Machine-learning estimates for real and hypothetical materials:

[ML-r2SCAN] SrLa₆Ga₅Pd₁₂ (P4̄m2, #115): optical reflectivity R at 633 nm = 52.7 %
[ML-r2SCAN] Co₃V₈W (P3m1, #156): optical reflectivity R at 633 nm = 63.3 %
[ML-r2SCAN] La2PdAu (Amm2): optical reflectivity R at 633 nm = 51.9 %
[ML-r2SCAN] Ca₂TaPt₃As₄ (P4̄m2, #115): optical reflectivity R at 633 nm = 44.7 %
[ML-r2SCAN] Mg₃AuCu₂ (P3̄m1, #164): optical reflectivity R at 633 nm = 81.0 %
[ML-r2SCAN] VSi (Pnma, #62): optical reflectivity R at 633 nm = 52.1 %
[ML-r2SCAN+rVV10] Sr4Yb4Ni3S (Pm): optical reflectivity R at 633 nm = 49.4 %
[ML-r2SCAN] CaZrTi2In11Pt5 (P2/c): optical reflectivity R at 633 nm = 58.0 %
[ML-r2SCAN] Sr₂PtAlO₆ (C2/m, #12): optical reflectivity R at 633 nm = 11.8 %
[ML-r2SCAN] Ni₃TeZn₄ (R3̄m, #166): optical reflectivity R at 633 nm = 53.7 %
[ML-r2SCAN] Fe4Si3P3Ru4 (Pma2): optical reflectivity R at 633 nm = 50.9 %
[ML-r2SCAN] La₃Tm₂Al₃InAu₁₁ (I4̄m2, #119): optical reflectivity R at 633 nm = 63.1 %
[ML-r2SCAN] SrMg₂PtOs (P2₁, #4): optical reflectivity R at 633 nm = 51.3 %
[ML-r2SCAN] TaPd2Ir (P4/mmm): optical reflectivity R at 633 nm = 60.2 %
[ML-r2SCAN] ordered La₂AgGa₀.₅Al₀.₅ (R3̄m, #166): optical reflectivity R at 633 nm = 55.6 %
[ML-r2SCAN] La₂Au₃Te₂ (Cmcm, #63): optical reflectivity R at 633 nm = 42.5 %